Output of a DFT surrogate for real and hypothetical materials

When tetragonal Sm8Si4O14Te5S (I4_1/amd) is calculated with ML-r2SCANh (remark: 4f levels left out), the estimated lowest direct bandgap is 2.54 eV.
When a silicon substitutional on hafnium (Si_Hf) in triclinic hafnium titanium oxide Hf3TiO8 (P-1) (optimal growth conditions for forming the defect) is calculated with ML-r2SCAN with HSE06 band edges (remark: further charges may be stable), the E_f(q = +2, E_F = E_VBM) is 0.54 eV.
When monoclinic HfVO4F (C2/m) is calculated with ML-DFT-r2SCAN, the specific heat capacity at constant volume c_V (T = 298 K) is 0.421 kJ/(kg K).
When tetragonal Hf-Mg-Ni-Ir compound Hf10Mg3Ni6Ir16 (P4/nmm) is calculated with ML-DFT-r2SCAN, the energy of the lowest plasmon mode is 15.9 eV.
We ran ML-DFT-r2SCAN on La5Mg41 (I4/m) and found that its DOS at E_F is 0.387 per eV per atom.
We ran ML-r2SCAN+rVV10 on triclinic Ga2Si4O11 (P-1) (temp. 300 K) and found that its phononic part of the thermal conductivity is 5.7 W/mK.
When cubic sodium manganese bromide NaMnBr3 (Pm-3m) is calculated with ML-r2SCAN+U shifted to the HSE06 gap, the estimated onset–gap separation (E_onset − E_gap) is 0.399 eV.
We ran ML-DFT-r2SCAN on monoclinic Nb-Ni-Pt compound NbNi4Pt (P2_1/m) and found that its maximum plasma frequency is 3.12 eV.
We ran ML-DFT-r2SCAN on ScGa2Al (Pmmm) and found that its total solar absorptance of an opaque surface is 35.9 %.
When a neutral S vacancy in Sb2S3 (R-3m) (S-rich) is calculated with ML-r2SCAN+rVV10, the change in total magnetic moment is 0.00 μ_B.
We ran ML-r2SCAN+rVV10 on Nb2O5 (100) on top of LiH (100) and found that its minimum interfacial distance is 1.88 Å.
We ran ML-DFT-r2SCAN on tetragonal Sr-La-Rh compound SrLa4Rh5 (P4/mmm) and found that its bare intraband plasma frequency ħω_p is 3.66 eV.
We ran ML-r2SCAN+rVV10 on P21 HfZrO4(102) [ferroelectric hafnia (210)] on R-3c Al2O3(0001) and found that its interface dipole barrier is -0.15 eV.
When K2S (111) on top of Te (10-10) is calculated with ML-r2SCAN+rVV10, the interface dipole barrier is -1.62 eV.
We ran ML-r2SCAN shifted to the HSE06 gap on orthorhombic lithium zinc fluoride Li2ZnF4 (Imma) and found that its real refractive index (589 nm) is 1.42.
When tetragonal Na-Be-Bi compound Na2BeBi4 (P-4m2) is calculated with ML-r2SCAN+rVV10, the imaginary part of the interband dielectric function at 1 eV is 14.0.